Learned estimates of DFT results for real and hypothetical materials (not simulated directly)

We ran ML-r2SCAN+rVV10 with HSE06 band edges on orthorhombic zinc orthostannate (010) [spinel (110)] covered by orthorhombic yttrium monosilicide (001) (remark: this method failed a lab check) and found that its electron barrier is -0.1 eV.